formula	space group	case	method	surface energy per unit area [J m⁻²]
TaCdH3	Pm-3m	(111) surface	ML-r2SCAN	0.5
Zn5Cl4H14O14	C2/m	(110) surface	ML-r²SCAN+rVV10	0.4